Output of a DFT surrogate for materials that may not exist (not first-principles results):

rhombohedral Ga2O3(0001) contacted by FePt(001) | ML-r2SCAN+rVV10 with HSE06 band edges (remark: this method failed a lab check) | EF − Ev at the interface: 3.71 eV